Al₀.₀₆₂₅Ga₀.₉₃₇₅As₀.₄₃₇₅Sb₀.₅₆₂₅/InP heterostructure, coherently strained to (001)-oriented InP by ML-HSE06 with spin–orbit coupling (remark: this method failed a lab check) -> CBO (InP relative to Al₀.₀₆₂₅Ga₀.₉₃₇₅As₀.₄₃₇₅Sb₀.₅₆₂₅) -0.2 eV
InAsP (P fraction 0.9375)/AlSb heterostructure, coherently strained to (110)-oriented GaSb by ML-HSE06 with spin–orbit coupling (remark: this method failed a lab check) -> CBO (AlSb relative to InAs₀.₀₆₂₅P₀.₉₃₇₅) 1.2 eV
InPSb (Sb fraction 0.9375)/In₀.₄₃₇₅Al₀.₅₆₂₅As₀.₁₂₅Sb₀.₈₇₅ heterostructure, coherently strained to (110)-oriented CdTe by ML-HSE06 with spin–orbit coupling (remark: this method failed a lab check) -> CBO (In₀.₄₃₇₅Al₀.₅₆₂₅As₀.₁₂₅Sb₀.₈₇₅ relative to InP₀.₀₆₂₅Sb₀.₉₃₇₅) 0.3 eV
MgSTe (Te fraction 0.1875)/Al₀.₉₃₇₅Ga₀.₀₆₂₅As₀.₃₁₂₅Sb₀.₆₈₇₅ heterostructure, coherently strained to (001)-oriented InP by ML-HSE06 with spin–orbit coupling (remark: this method failed a lab check) -> CBO (Al₀.₉₃₇₅Ga₀.₀₆₂₅As₀.₃₁₂₅Sb₀.₆₈₇₅ relative to MgS₀.₈₁₂₅Te₀.₁₈₇₅) 0.0 eV
GaAsP (P fraction 0.4375)/Al₀.₇₅Ga₀.₂₅As₀.₃₇₅P₀.₆₂₅ heterostructure, coherently strained to (001)-oriented GaAs by ML-HSE06 with spin–orbit coupling (remark: this method failed a lab check) -> CBO (Al₀.₇₅Ga₀.₂₅As₀.₃₇₅P₀.₆₂₅ relative to GaAs₀.₅₆₂₅P₀.₄₃₇₅) -0.3 eV
GaAs/ZnCdSe (Zn fraction 0.625) heterostructure, coherently strained to (001)-oriented InP by ML-HSE06 with spin–orbit coupling (remark: this method failed a lab check) -> CBO (Zn₀.₆₂₅Cd₀.₃₇₅Se relative to GaAs) 0.1 eV
In₀.₃₇₅Ga₀.₆₂₅P₀.₃₁₂₅Sb₀.₆₈₇₅/In₀.₆₂₅Al₀.₃₇₅As₀.₈₁₂₅Sb₀.₁₈₇₅ heterostructure, coherently strained to (110)-oriented InAs by ML-HSE06 with spin–orbit coupling (remark: this method failed a lab check) -> CBO (In₀.₆₂₅Al₀.₃₇₅As₀.₈₁₂₅Sb₀.₁₈₇₅ relative to In₀.₃₇₅Ga₀.₆₂₅P₀.₃₁₂₅Sb₀.₆₈₇₅) -0.2 eV
InP0.8125Sb0.1875/AlSb on InP(001) by ML-HSE06 with spin–orbit coupling (remark: this method failed a lab check) -> CBO (AlSb relative to InP₀.₈₁₂₅Sb₀.₁₈₇₅) 0.7 eV
Al0.6875Ga0.3125P/Ge on GaAs(110) by ML-HSE06 with spin–orbit coupling (remark: this method failed a lab check) -> CBO (Ge relative to Al₀.₆₈₇₅Ga₀.₃₁₂₅P) 0.1 eV
In0.5625Al0.4375As0.125P0.875/In0.1875Al0.3125Ga0.5As on GaAs(001) by ML-HSE06 with spin–orbit coupling (remark: this method failed a lab check) -> CBO (In₀.₁₈₇₅Al₀.₃₁₂₅Ga₀.₅As relative to In₀.₅₆₂₅Al₀.₄₃₇₅As₀.₁₂₅P₀.₈₇₅) -0.1 eV
AlAsSb (Sb fraction 0.75)/InAs heterostructure, coherently strained to (001)-oriented In₀.₇₅Al₀.₂₅As by ML-HSE06 with spin–orbit coupling (remark: this method failed a lab check) -> CBO (InAs relative to AlAs₀.₂₅Sb₀.₇₅) -1.2 eV
InAsP (P fraction 0.6875)/GaAsSb (Sb fraction 0.9375) heterostructure, coherently strained to (001)-oriented InP by ML-HSE06 with spin–orbit coupling (remark: this method failed a lab check) -> CBO (GaAs₀.₀₆₂₅Sb₀.₉₃₇₅ relative to InAs₀.₃₁₂₅P₀.₆₈₇₅) 0.7 eV
InGaAs (In fraction 0.6875)/Al₀.₅Ga₀.₅As₀.₄₃₇₅Sb₀.₅₆₂₅ heterostructure, coherently strained to (001)-oriented In₀.₀₄₈Ga₀.₉₅₂As by ML-HSE06 with spin–orbit coupling (remark: this method failed a lab check) -> CBO (Al₀.₅Ga₀.₅As₀.₄₃₇₅Sb₀.₅₆₂₅ relative to In₀.₆₈₇₅Ga₀.₃₁₂₅As) 0.8 eV
InGaP (In fraction 0.1875)/InGaP (In fraction 0.4375) heterostructure, coherently strained to (001)-oriented GaAs by ML-HSE06 with spin–orbit coupling (remark: this method failed a lab check) -> CBO (In₀.₄₃₇₅Ga₀.₅₆₂₅P relative to In₀.₁₈₇₅Ga₀.₈₁₂₅P) 0.0 eV
InGaP (In fraction 0.9375)/In₀.₁₂₅Al₀.₈₇₅As₀.₃₇₅Sb₀.₆₂₅ heterostructure, coherently strained to (001)-oriented InP by ML-HSE06 with spin–orbit coupling (remark: this method failed a lab check) -> CBO (In₀.₁₂₅Al₀.₈₇₅As₀.₃₇₅Sb₀.₆₂₅ relative to In₀.₉₃₇₅Ga₀.₀₆₂₅P) 0.6 eV
In₀.₄₃₇₅Ga₀.₅₆₂₅As₀.₁₈₇₅P₀.₈₁₂₅/InAlP (In fraction 0.5) heterostructure, coherently strained to (110)-oriented InP by ML-HSE06 with spin–orbit coupling (remark: this method failed a lab check) -> CBO (In₀.₅Al₀.₅P relative to In₀.₄₃₇₅Ga₀.₅₆₂₅As₀.₁₈₇₅P₀.₈₁₂₅) 0.4 eV
AlAsSb (Sb fraction 0.3125)/GaAsSb (Sb fraction 0.1875) heterostructure, coherently strained to (001)-oriented InP by ML-HSE06 with spin–orbit coupling (remark: this method failed a lab check) -> CBO (GaAs₀.₈₁₂₅Sb₀.₁₈₇₅ relative to AlAs₀.₆₈₇₅Sb₀.₃₁₂₅) -0.5 eV
In₀.₇₅Al₀.₂₅As₀.₈₇₅Sb₀.₁₂₅/CdSSe (Se fraction 0.5) heterostructure, coherently strained to (001)-oriented GaSb by ML-HSE06 with spin–orbit coupling (remark: this method failed a lab check) -> CBO (CdS₀.₅Se₀.₅ relative to In₀.₇₅Al₀.₂₅As₀.₈₇₅Sb₀.₁₂₅) 0.0 eV
GaAsSb (Sb fraction 0.4375)/GaAs heterostructure, coherently strained to (001)-oriented AlAs₀.₇₅Sb₀.₂₅ by ML-HSE06 with spin–orbit coupling (remark: this method failed a lab check) -> CBO (GaAs relative to GaAs₀.₅₆₂₅Sb₀.₄₃₇₅) -0.2 eV
In0.75Ga0.25As/Al0.9375Ga0.0625As0.3125Sb0.6875 on InAs(110) by ML-HSE06 with spin–orbit coupling (remark: this method failed a lab check) -> CBO (Al₀.₉₃₇₅Ga₀.₀₆₂₅As₀.₃₁₂₅Sb₀.₆₈₇₅ relative to In₀.₇₅Ga₀.₂₅As) 1.4 eV
AlAsP (P fraction 0.4375)/SiGe (Ge fraction 0.84375) heterostructure, coherently strained to (001)-oriented GaAs by ML-HSE06 with spin–orbit coupling (remark: this method failed a lab check) -> CBO (Si₀.₁₅₆₂₅Ge₀.₈₄₃₇₅ relative to AlAs₀.₅₆₂₅P₀.₄₃₇₅) 0.2 eV
InAsP (P fraction 0.75)/InAlP (In fraction 0.25) heterostructure, coherently strained to (001)-oriented Si₀.₅Ge₀.₅ by ML-HSE06 with spin–orbit coupling (remark: this method failed a lab check) -> CBO (In₀.₂₅Al₀.₇₅P relative to InAs₀.₂₅P₀.₇₅) 0.2 eV
In0.375Ga0.625As/In0.75Al0.25P on InP(001) by ML-HSE06 with spin–orbit coupling (remark: this method failed a lab check) -> CBO (In₀.₇₅Al₀.₂₅P relative to In₀.₃₇₅Ga₀.₆₂₅As) 0.6 eV
ZnSe/ZnCdS (Zn fraction 0.625) heterostructure, coherently strained to (001)-oriented InP by ML-HSE06 with spin–orbit coupling (remark: this method failed a lab check) -> CBO (Zn₀.₆₂₅Cd₀.₃₇₅S relative to ZnSe) -0.2 eV
GeSn (Sn fraction 0.125)/SiGe (Ge fraction 0.21875) heterostructure, coherently strained to (001)-oriented Ge by ML-HSE06 with spin–orbit coupling (remark: this method failed a lab check) -> CBO (Si₀.₇₈₁₂₅Ge₀.₂₁₈₇₅ relative to Ge₀.₈₇₅Sn₀.₁₂₅) -0.5 eV
Hg₀.₆₈₇₅Zn₀.₃₁₂₅S₀.₀₆₂₅Te₀.₉₃₇₅/CdMgTe (Cd fraction 0.25) heterostructure, coherently strained to (001)-oriented InSb by ML-HSE06 with spin–orbit coupling (remark: this method failed a lab check) -> CBO (Cd₀.₂₅Mg₀.₇₅Te relative to Hg₀.₆₈₇₅Zn₀.₃₁₂₅S₀.₀₆₂₅Te₀.₉₃₇₅) 1.5 eV
SiGe (Ge fraction 0.4375)/GaAsP (P fraction 0.6875) heterostructure, coherently strained to (001)-oriented GaAs by ML-HSE06 with spin–orbit coupling (remark: this method failed a lab check) -> CBO (GaAs₀.₃₁₂₅P₀.₆₈₇₅ relative to Si₀.₅₆₂₅Ge₀.₄₃₇₅) 0.4 eV
AlAs0.75Sb0.25/In0.0625Al0.3125Ga0.625As0.875P0.125 on GaAs(001) by ML-HSE06 with spin–orbit coupling (remark: this method failed a lab check) -> CBO (In₀.₀₆₂₅Al₀.₃₁₂₅Ga₀.₆₂₅As₀.₈₇₅P₀.₁₂₅ relative to AlAs₀.₇₅Sb₀.₂₅) 0.2 eV
AlGaAs (Al fraction 0.4375)/GaAsSb (Sb fraction 0.1875) heterostructure, coherently strained to (001)-oriented GaAs by ML-HSE06 with spin–orbit coupling (remark: this method failed a lab check) -> CBO (GaAs₀.₈₁₂₅Sb₀.₁₈₇₅ relative to Al₀.₄₃₇₅Ga₀.₅₆₂₅As) -0.4 eV
ZnCdTe (Zn fraction 0.0625)/HgMgTe (Hg fraction 0.3125) heterostructure, coherently strained to (001)-oriented CdTe by ML-HSE06 with spin–orbit coupling (remark: this method failed a lab check) -> CBO (Hg₀.₃₁₂₅Mg₀.₆₈₇₅Te relative to Zn₀.₀₆₂₅Cd₀.₉₃₇₅Te) 0.1 eV
InGaP (In fraction 0.5)/Al₀.₂₅Ga₀.₇₅As₀.₆₂₅Sb₀.₃₇₅ heterostructure, coherently strained to (001)-oriented GaAs by ML-HSE06 with spin–orbit coupling (remark: this method failed a lab check) -> CBO (Al₀.₂₅Ga₀.₇₅As₀.₆₂₅Sb₀.₃₇₅ relative to In₀.₅Ga₀.₅P) 0.1 eV
AlAs/Si0.53125Ge0.46875 on Si(001) by ML-HSE06 with spin–orbit coupling (remark: this method failed a lab check) -> CBO (Si₀.₅₃₁₂₅Ge₀.₄₆₈₇₅ relative to AlAs) 0.1 eV